We used a machine-learned model to estimate what the named method would give for every value below; these are not calculations or measurements. Some random noise has been added.

Within estimated r2SCAN, the bulk-to-interface segregation energy for the Be-on-Si substitution located at the Si(111)/Ni3Ge boundary (remark: an idealized interface) comes to -1.9 eV.
The short answer is that the estimated HSE06 binding energy (energy released when two neutral defects form a neutral pair) for the nearest-neighbour pair of the C_Ge substitutional defect and the N-on-Ge substitution in SiGe, ordered as zinc blende (the real alloy is random) is 0.96 eV.
Turning to the Bi(0001)-on-TaN-ended TaN(10-11) (tungsten carbide structure) interface carrying O at an areal density of 6.9 nm^-2 (remark: this method has passed no lab check, and failed one on pairs that react), the estimated r2SCAN+rVV10 relaxed work of separation amounts to about 0.16 J/m².
Entry for the interface between Cd(0001) and B-ended HfB2(0001) (aluminium diboride structure) containing 3.9 atoms/nm² of N (remark: not checked against measurements): estimated r2SCAN relaxed separation energy per unit area = 0.6 J/m2.
Going by estimated HSE06, the binding energy for the first-neighbour pair formed by Re substituting for Zr and the H interstitial in zircon, ZrSiO4 (remark: all defects neutral) should be 4.24 eV.
For a system consisting of Zn at a site normally held by Ge and a single Se atom replacing Ge in adjacent positions in the germanium lattice, the estimated HSE06 neutral-state binding energy is 1.8 eV.
For interstitial Co with substitutional Ti on the Ge site as its nearest neighbour in quartz-type GeO2 (remark: all defects neutral), the pair binding energy at the estimated HSE06 level of theory is about 1.25 eV.
Estimated r2SCAN predicts the interfacial dopant segregation energy for the Mg/Si(110) interface with Be on the Si sublattice (remark: an idealized interface) to be about -1.2 eV.
Evaluating the binding energy (separated minus paired, all defects neutral) for the Al_Si substitutional defect and one Nb atom in place of a host Ge atom on neighbouring sites in SiGe (F-43m) with estimated HSE06 gives 0.7 eV.
